{"compound": "Co6WIn5", "space_group": "Ccc2", "method": "ML-r2SCAN meta-GGA", "E_form [eV per atom]": 0.17}
{"compound": "PdCaP2O7", "space_group": "Imma", "system": "F_O", "method": "ML-r²SCAN with HSE06 band edges", "remark": "further charges may be stable", "(+/0) thermodynamic transition level above the valence band edge [eV]": 1.27}
{"compound": "Fe3Sr2Ge5", "space_group": "Ibam", "method": "ML-r2SCAN meta-GGA", "G [GPa]": 45.4}
{"compound": "LaOCl(001) with a Ti(0001) overlayer", "method": "ML-r²SCAN+rVV10 with HSE06 band edges", "Φ_Bn [eV]": 1.17}
{"compound": "Zn2AsI", "space_group": "I-42d", "method": "ML-r²SCAN+rVV10", "m_e* [m0]": 0.139}
{"compound": "MgSr2H6", "space_group": "P-3", "method": "ML-r²SCAN+rVV10", "G [GPa]": 33.3}
{"compound": "In2Ga7B4Ir4Pt4", "space_group": "Fddd", "system": "(311) surface", "method": "ML-r2SCAN meta-GGA", "work function Φ [eV]": 4.69}
{"compound": "amorphous gallium-silicon-antimony (43 at.% Ga, 48 at.% Si and 9 at.% Sb)", "method": "ML-r²SCAN+rVV10", "remark": "a learned potential made the glass", "Young's modulus (Y) [GPa]": 88}
{"compound": "cubic NaCl(110) on monoclinic La2Si2O7(011), coincidence cell 2", "method": "ML-r²SCAN+rVV10 with HSE06 band edges", "hole barrier from the film into the substrate [eV]": -0.61}
{"compound": "B3 BeTe(110) contacted by orthorhombic ZrSi(001)", "method": "ML-r²SCAN+rVV10 with HSE06 band edges", "remark": "this method failed a lab check", "Φ_Bn [eV]": 1.33}
{"compound": "IrRuCaC2", "space_group": "I-4m2", "method": "ML-r²SCAN, quasi-harmonic to first order", "mean linear thermal expansion coefficient at 300 K from r2SCAN [×10⁻⁶ K⁻¹]": 7.4}
{"compound": "Ti-terminated PbTiO3(100) with a RuAl(110) overlayer", "method": "ML-r²SCAN+rVV10 with HSE06 band edges", "Φ_Bn [eV]": 0.73}